Approximate values: calculated results with some random noise added.

Question: For monolayer α-In2Se3 (octahedral In down) on NiTe2, what is the unrelaxed work of separation W_sep in approximate r2SCAN+rVV10? Answer: about 0.90 J m⁻².
If approximate r²SCAN is used for largely disordered Al3Hf on amorphous HfSiO4 with 7 O/nm² between them (remark: a learned potential made the glass), the resulting unrelaxed work of separation is about 2.68 J m⁻².
Applied to monolayer SnS2 on Cu(110) (remark: the sheet didn't stay whole), approximate r2SCAN+rVV10 gives the unrelaxed work of separation W_sep as about 3.38 J m⁻².
Q: What is the approximate r²SCAN unrelaxed work of separation for a largely disordered Pd3Lu/a-Al2O3 gate stack, with 7 O/nm² at the interface (remark: a learned potential made the glass)? A: about 3.84 J m⁻².
Here the unrelaxed work of separation W_sep for 1L-MoS2 contacted by VTe2 is given by approximate r2SCAN+rVV10 as about 0.29 J m⁻².
Density functional theory with approximate r²SCAN puts the unrelaxed work of separation for a SnTi/a-HfSiO4 gate stack (remark: a learned potential made the glass) at about 0.80 J m⁻².
Approximate r2SCAN+rVV10 predicts the unrelaxed work of separation W_sep for 1L-PtS2 contacted by TiS2 to be about 0.3 J m⁻².
We consider an AlCu/a-ZrO2 gate stack (remark: a learned potential made the glass), for which the approximate r²SCAN unrelaxed work of separation is about 1.54 J m⁻².
Using approximate r²SCAN, we find that the unrelaxed work of separation for an Au3Zr/a-Al2O3 gate stack (remark: a learned potential made the glass) is 1.49 J m⁻².
For the unrelaxed work of separation for a crystalline NbAlC2/a-Al2O3 gate stack, with 4.5 O/nm² at the interface (remark: a learned potential made the glass), the approximate r²SCAN value is about 2.51 J m⁻².
System: Ir3Pb on amorphous Al2O3 (remark: a learned potential made the glass); functional: approximate r²SCAN; unrelaxed work of separation: about 0.05 J m⁻².
For the unrelaxed work of separation for a Ni3La/a-SiO2 gate stack (remark: a learned potential made the glass), the approximate r²SCAN value is about 1.6 J m⁻².
Evaluating the unrelaxed work of separation for Pt3Sr on amorphous Al2O3 (remark: a learned potential made the glass) with approximate r²SCAN gives about 1.57 J m⁻².
This section concerns 1L-WSi2N4 contacted by Ag(111), whose unrelaxed work of separation W_sep in approximate r2SCAN+rVV10 is 0.63 J m⁻².
We report the approximate r2SCAN+rVV10 unrelaxed work of separation W_sep for 1L-WS2 contacted by Ir(110) as about 1.59 J m⁻².
The short answer is that the approximate r²SCAN unrelaxed work of separation for a crystalline W3HfN4/a-Al2O3 gate stack (remark: a learned potential made the glass) is about 1.60 J m⁻².
